# Predictions of a model fitted to DFT for materials that may not exist

ML-r2SCAN+rVV10 predicts that P63/mmc Be(0001) on Im-3m Nb(110) (remark: this method failed a lab check) has a work of separation (WoS) of 4.21 J m-2.
ML-r2SCAN with HSE06 band edges gives TiPt8 on F-terminated diamond(110) (remark: this method failed a lab check) an n-type barrier height of 1.21 eV.
ML-r2SCAN+rVV10 with HSE06 band edges gives strontium titanate (100) (Pm$\bar{3}$m) on silver zinc tin sulfide (001) (I$\bar{4}$2m), fit 2 a barrier height for holes going from SrTiO$_3$ to Ag$_2$ZnSnS$_4$ of -1.32 eV.
ML-r2SCAN meta-GGA predicts that crystalline NbZrN$_2$/a-Al$_2$O$_3$, with 7 O/nm² at the interface (remark: a learned potential made the glass) has an unrelaxed work of adhesion of 3.96 J m-2.
ML-r2SCAN meta-GGA predicts that I-doped W at 600 K has a Gibbs free energy of grain boundary segregation of -2.36 eV.
ML-HSE06 hybrid DFT predicts that the (102) surface of B2Se3 (P21/c) (from the bulk band edges) has an ionization potential of 6.30 eV.
ML-r2SCAN meta-GGA predicts that Mg$_2$O$_7$Rh$_2$Sr$_2$ (R$\bar{3}$m) has an ε$_{inf}$ of 4.96.
ML-DFT (PBEsol) predicts that BDyFe$_3$ (P312) (remark: 4f levels left out) has a predicted band gap of 0.00 eV.
ML-HSE06 hybrid DFT gives BaFSe (C2/m) an ε$_{inf}$ of 3.75.
ML-r2SCAN meta-GGA predicts that SnH$_4$C$_5$O$_3$F$_3$ (Pnma) has an electron band mass of 4.4 m_0.
ML-HSE06 hybrid DFT predicts that AcAgSe$_4$Sr$_2$ (P2/m) has a predicted band gap of 2.13 eV.
ML-r2SCAN+rVV10 predicts that the gallium telluride monolayer/rhodium ditelluride interface has a rigid work of separation of 0.28 J m-2.
ML-r2SCAN+rVV10 gives the (100) As$_2$Ga$_2$Mn$_3$Sb$_2$Ti$_8$ surface (I$\bar{4}$2m) a surface energy γ of 1.76 J m-2.
ML-r2SCAN with HSE06's shift gives amorphous silicon lutetium oxynitride (Si$_{0.76}$Lu$_{0.24}$O$_{0.752}$N$_{0.752}$) (remark: a learned potential made the glass; this method failed a lab check) a predicted Tauc band gap of 4.73 eV.
ML-r2SCAN meta-GGA gives CaAc2SnO6 (R3) a bulk modulus K of 121 GPa.
ML-r2SCAN meta-GGA predicts that La3Y4Po3N5 (R3c) has an effective mass of holes of 0.49 m_0.
ML-r2SCAN+rVV10 gives the WSSe monolayer (S side down)/nickel monoaluminide (110) interface a rigid work of separation of 0.65 J m-2.
ML-HSE06 hybrid DFT gives As$_3$O$_{14}$PRb$_4$Sr$_2$ (P$\bar{6}$2c) a predicted band gap of 5.42 eV.
ML-r2SCAN meta-GGA gives crystalline WPt/a-Al$_2$O$_3$ (remark: a learned potential made the glass; this method failed a lab check) a Φ$_m$,eff of 4.88 eV.
an ML model of a learned potential predicts that a-Te$_{0.74}$Sb$_{0.26}$ has a density (d) of 6.09 g/cm3.
ML-r2SCAN+rVV10 with HSE06 band edges gives a film of molybdenum disilicide (101) (I4/mmm) on indium monoselenide (0001) (P6$_3$/mmc) (remark: this method failed a lab check) an n-type barrier height of 0.10 eV.
ML-r2SCAN+rVV10 predicts that Ba$_5$OS$_4$ (I4) has an effective mass of holes of 1.28 m_0.
ML-r2SCAN+rVV10 gives Ge6As2TeSe3 (C2/m) a predicted band gap of 0.00 eV.
ML-HSE06 + spin-orbit coupling predicts that InAs$_{0.1875}$P$_{0.75}$Sb$_{0.0625}$/GaSb$_{0.5}$As$_{0.5}$ grown on InP(001) (remark: this method failed a lab check) has a barrier height for electrons going from InAs$_{0.1875}$P$_{0.75}$Sb$_{0.0625}$ to GaAs$_{0.5}$Sb$_{0.5}$ of 0.30 eV.